Q: What does ML-DFT (r2SCAN) give for PtSn7W8Se32 [C2]?
A: The shear modulus is 14.2 GPa.

Task: estimate the ML-r²SCAN+rVV10 result for triclinic CoCaCs4Ge2F12 [P-1].
Answer: shear modulus 15.0 GPa

Q: What does ML-DFT (r2SCAN) give for orthorhombic Al2BeC2 [Pmmn]?
A: The shear modulus is 152 GPa.

Task: estimate the ML-DFT (r2SCAN) result for tetragonal TcRhO4 [I4_1/a].
Answer: shear modulus 72 GPa

Q: What does ML-r²SCAN+rVV10 give for tetragonal Sc5P4S [I4/m]?
A: The shear modulus is 76 GPa.

Q: What does ML-DFT (r2SCAN) give for cubic Co42Zr3LaB12 [Fm-3m]?
A: The shear modulus is 97 GPa.

Q: What does ML-DFT (r2SCAN) give for ErOBr [P4/nmm]?
A: The shear modulus is 23.3 GPa.

Task: estimate the ML-DFT (r2SCAN) result for tetragonal InCuIr2 [I4/mmm].
Answer: shear modulus 72 GPa

Q: What does ML-DFT (r2SCAN) give for TaCo4Zn [F-43m]?
A: The shear modulus is 63 GPa.

Task: estimate the ML-DFT (r2SCAN) result for Hf2W2AlC3 [I-43m].
Answer: shear modulus 132 GPa

Task: estimate the ML-r²SCAN+U result for monoclinic TaCoNaO4 [P2_1/c].
Answer: shear modulus 63 GPa

Task: estimate the ML-r²SCAN+rVV10 result for C14H18Cl2N2PdS2 [P21/c].
Answer: shear modulus 5.1 GPa

Task: estimate the ML-r²SCAN+rVV10 result for trigonal Al2MgH8 [P-3m1].
Answer: shear modulus 10.3 GPa

Q: What does ML-DFT (r2SCAN) give for tetragonal InAlY2 [P4/mmm]?
A: The shear modulus is 31.4 GPa.

Task: estimate the ML-DFT (r2SCAN) result for tetragonal Ta3Ti8Fe3GeAu4N6 [I4/mmm].
Answer: shear modulus 94 GPa

Task: estimate the ML-DFT (r2SCAN) result for cubic Ge32TeSe31 [Pm-3m].
Answer: shear modulus 41.9 GPa